| formula | space group | method | remark | result |
|---|---|---|---|---|
| ZnAuIn2 | No. 38 | ML-DFT-r2SCAN | - | plasma frequency 7.93 eV |
| Cu3Sn(001) (Pmmn)/Si2N2O(010) (Cmc21) interface, coincidence cell 4 | - | ML-r²SCAN+rVV10 with HSE06 band edges | this method failed a lab check | electron barrier 4.40 eV |
| film of HfN(100) (Fm-3m) on Co2MnSi(111) (Fm-3m) | - | ML-r²SCAN+rVV10 | this method failed a lab check | work of separation 3.84 J/m² |
| InAlAs (12.5% In)/InP interface, strained to GaAs (001) | - | ML-HSE06 + SOC | this method failed a lab check | electron barrier from the first layer into the second -0.34 eV |